Task: estimate the ML-DD-r²SCANH with spin-orbit coupling result for Ba2(PO4)2·H2O [P31].
Answer: estimated band gap 9.42 eV